- (11-26) HfTaB<sub>4</sub> surface (No. 191): ML-DFT-r2SCAN WF 4.10 eV
- K2CuAs (P63/mmc), (0001) surface: ML-r2SCAN+rVV10 WF 1.74 eV
- (110) GaHgNb<sub>2</sub> surface (No. 123): ML-DFT-r2SCAN WF 4.21 eV
- (11-20) CdZnPd<sub>2</sub>Sc<sub>4</sub> surface (No. 166): ML-DFT-r2SCAN WF 3.73 eV